Machine-learning estimates, not calculations

The 1NN complex of In occupying one Sn site with an interstitial Li atom in rutile SnO2 was studied in estimated HSE06, where its pair binding energy (In_Sn(-1) + Li_i(+1) → In_Sn–Li_i(0)) equals 0.58 eV. Within surrogate HSE06, As on Ga's site next to Mn on Ga's site in wurtzite GaN (remark: shallow levels aren't counted) is found to have a transition level for 0/-1 relative to the VBM of 2.95 eV. Within ML-estimated HSE06, a vacant hafnium site beside boron substituting for hafnium in HfO2 [Pca21] (remark: shallow levels aren't counted) is found to have a transition level above valence band (-2/-3) of 1.91 eV. A nearest-neighbor pair of W on the Zr site and Cl replacing an O atom in monoclinic ZrO2 was studied in ML-estimated HSE06, where its binding energy with the Fermi level at the conduction band's bottom equals 1.05 eV. Within ML-estimated r2SCAN, the Ru_Si–V_Si complex [+2] in SiC [P63mc] (4H) is found to have a migration enthalpy of 5.83 eV. Within ML-HSE06, La on Ga's site next to interstitial vanadium (V, which isn't a vacancy) in β-Ga2O3 [C2/m] is found to have an association energy (neutral pair from neutral constituents, energy released on pairing) of 0.24 eV. A nearest-neighbor pair of an antimony atom occupying an indium site and substitutional manganese on the indium sublattice in zinc-blende InP was studied in ML-HSE06 (remark: shallow levels aren't counted), where its ε(+2/+1) − E_V equals 0 eV. The C_O-Ga_Al complex in theta-Al2O3 was studied in ML-HSE06, where its binding energy (positive if they attract) (C_O(-2) + Ga_Al(0) → C_O–Ga_Al(-2)) equals 0.53 eV. The O-on-S substitution paired with the Si_Mo substitutional defect at nearest-neighbour distance in 2H-MoS2 [P63/mmc] was studied in ML-estimated HSE06, where its energy lowering upon pairing, O_S(0) + Si_Mo(0) → O_S–Si_Mo(0) equals 0.23 eV. Sn on Hf's site next to Zn on Hf's site in hafnon, HfSiO4 was studied in estimated HSE06, where its fixed-charge binding energy for Sn_Hf(0) + Zn_Hf(-1) → Sn_Hf–Zn_Hf(-1) equals 0.12 eV. A nearest-neighbor pair of an extra, interstitial manganese atom and substitutional silicon on the indium sublattice in bixbyite In2O3 was studied in estimated HSE06, where its binding energy (positive if they attract) (between neutral defects) equals 0.68 eV. A complex of Mg in place of one Cd atom and a F interstitial in zinc-blende CdTe was studied in ML-predicted HSE06 (remark: shallow levels aren't counted), where its transition level above valence band (+1/-1) equals 0.23 eV. Within ML-predicted DFT-HSE06, substitutional vanadium adjacent to substitutional phosphorus in carbon [#227] is found to have a complex binding energy for Fermi level in the middle of the gap (> 0 is attractive) of -0.56 eV. A nearest-neighbor pair of a manganese interstitial and an Y_Zn substitution in zinc-blende ZnTe was studied in surrogate HSE06, where its binding energy evaluated at the valence band's top equals -0.39 eV. The K_Sc substitutional defect immediately neighbouring substitutional Ga on the Sc site in C-type Sc2O3 was studied in ML-predicted HSE06, where its pair binding energy (Ga_Sc(0) + K_Sc(+1) → Ga_Sc–K_Sc(+1)) equals 1.07 eV. A nearest-neighbor pair of I substituting for O and a Ca atom occupying a Si site in low quartz (SiO2) was studied in surrogate HSE06, where its binding energy of the pair in charge state -1 equals 3.36 eV. Within estimated r2SCAN, O substituting As and migrating via a As vacancy in charge state -2 in AlAs (zinc-blende) is found to have a migration barrier of 2.75 eV. Within ML-r2SCAN, migration of interstitial chromium in LaAlO3 [R-3c] (rhombohedral, charge +1) is found to have a rate-limiting migration barrier of 1.5 eV. Substitutional C on the La site immediately neighbouring C at a site normally held by La in A-type La2O3 was studied in surrogate HSE06, where its binding energy (positive if they attract) (C_La(+1) + C_La(+1) → C_La–C_La(+2)) equals 1.2 eV. S on O's site next to Y on Zn's site in wurtzite ZnO [P63mc] was studied in estimated HSE06, where its pair binding energy (S_O(0) + Y_Zn(+1) → S_O–Y_Zn(+1)) equals -0.18 eV. Within ML-predicted HSE06, substitutional Sc on the Ti sublattice next to Te in place of one O atom in antiferrodistortive SrTiO3 (remark: shallow levels aren't counted) is found to have a transition level above valence band (+5/+3) of 0.83 eV. Interstitial Al next to interstitial vanadium (V, which isn't a vacancy) in wurtzite AlN [P63mc] was studied in ML-estimated HSE, where its binding energy of the complex (Al(i)^{+3} + vanadium(i)^{+2} -> (Al(i)-vanadium(i))^{+5}, > 0 is attractive) equals -1.92 eV. The Hf-on-B substitution immediately neighbouring one Re atom in place of a host B atom in h-BN was studied in ML-estimated HSE06 (remark: shallow levels aren't counted), where its ε(+2/+1) above the valence band maximum equals 2.15 eV. Within estimated r2SCAN, vacancy-assisted O on As sites (with V_As) with charge +2 in GaAs (zinc-blende) is found to have a migration energy of 2.39 eV.